Learned estimates of DFT results (not simulated directly)

ML-r2SCAN+rVV10 shifted to the HSE06 gap run on C22H46N6Se2 in P-1, triclinic finished: estimated offset of the absorption onset above the band gap = 0.07 eV
ML-r2SCAN shifted to the HSE06 gap run on Ga3Sc2YLa6O18 in P21/c, monoclinic finished: estimated offset of the absorption onset above the band gap = 0.19 eV
ML-r2SCAN+rVV10 shifted to the HSE06 gap run on UAg2Sr2Te5 in C2/m, monoclinic finished: estimated offset of the absorption onset above the band gap = 0.29 eV
ML-r2SCAN shifted to the HSE06 gap run on Be3ZnSe3S in Pmn21, orthorhombic finished: estimated offset of the absorption onset above the band gap = 0.84 eV
ML-r2SCAN+rVV10 shifted to the HSE06 gap run on RbLiHg2F6 in R-3 finished: estimated offset of the absorption onset above the band gap = 0.74 eV
ML-r2SCAN+rVV10 shifted to the HSE06 gap run on ordered SiTe0.5Se1.5 in Cm, monoclinic finished: estimated offset of the absorption onset above the band gap = 0.79 eV
ML-r2SCAN+rVV10 shifted to the HSE06 gap run on MoCu2As4 in I-42m, tetragonal finished: estimated offset of the absorption onset above the band gap = 0.35 eV
ML-r2SCAN shifted to the HSE06 gap run on CdCu2CaBa2O6 in Cmcm, orthorhombic finished: estimated offset of the absorption onset above the band gap = 0.46 eV
ML-r2SCAN+rVV10 shifted to the HSE06 gap run on Mg3Te2O in Cc, monoclinic finished: estimated offset of the absorption onset above the band gap = 0.18 eV
ML-r2SCAN+rVV10 shifted to the HSE06 gap run on C12H12Cl4O2 in C2/c, monoclinic finished: estimated offset of the absorption onset above the band gap = 0.09 eV
ML-r2SCAN shifted to the HSE06 gap + spin-orbit coupling run on La2Ga4O9 in Pbam finished: estimated offset of the absorption onset above the band gap = 0.19 eV
ML-r2SCAN+U shifted to the HSE06 gap run on Mg30InSbO32 in P4/mmm finished: estimated offset of the absorption onset above the band gap = 1.11 eV